MgSeO4·2H2O in R3 was studied in ML-r2SCAN meta-GGA, where its maximum phonon frequency equals 3536 cm-1. PtSb2Se4 in R3m was studied in ML-r2SCAN+rVV10, where its maximum phonon frequency equals 214 cm-1. Within ML-r2SCAN meta-GGA, NiMn<sub>3</sub>S<sub>6</sub> in P1 is found to have a maximum phonon frequency of 382 cm-1. Within ML-r2SCAN+U, GaCoNbF6 in P312 is found to have a maximum phonon frequency of 556 cm-1. Within ML-r2SCAN meta-GGA, GdK₂O₃Rb in Pmmn is found to have a maximum phonon frequency of 541 cm-1. SrZn<sub>3</sub>O<sub>4</sub> in Cm was studied in ML-r2SCAN meta-GGA, where its maximum phonon frequency equals 602 cm-1. CdAl<sub>4</sub>S<sub>7</sub> in Pmn2<sub>1</sub> was studied in ML-r2SCAN meta-GGA, where its maximum phonon frequency equals 545 cm-1. cubic AlPt<sub>3</sub> was studied in ML-r2SCAN meta-GGA, where its maximum phonon frequency equals 292 cm-1. Within ML-r2SCAN+U, Na2FeF5 in Pnma is found to have a maximum phonon frequency of 604 cm-1. Within ML-r2SCAN meta-GGA, Ba<sub>3</sub>Nb<sub>6</sub>Si<sub>4</sub>O<sub>26</sub> in P-62m is found to have a maximum phonon frequency of 1148 cm-1. SrGa<sub>2</sub>As<sub>2</sub>O in R3m was studied in ML-r2SCAN meta-GGA, where its maximum phonon frequency equals 672 cm-1. Eu6Ru2ON6 in R-3 was studied in ML-r2SCAN meta-GGA, where its maximum phonon frequency equals 681 cm-1. Within ML-r2SCAN meta-GGA, CdGa<sub>4</sub>As<sub>4</sub>Te in R3m is found to have a maximum phonon frequency of 271 cm-1. Cu<sub>3</sub>MgS<sub>4</sub> in P4/mmm was studied in ML-r2SCAN meta-GGA, where its maximum phonon frequency equals 368 cm-1. Within ML-r2SCAN meta-GGA, Na<sub>4</sub>LaY<sub>3</sub>Pb<sub>4</sub>O<sub>16</sub> in Pnma is found to have a maximum phonon frequency of 656 cm-1. Within ML-r2SCAN meta-GGA, Sr<sub>2</sub>InVO<sub>6</sub> in Cmm2 is found to have a maximum phonon frequency of 883 cm-1.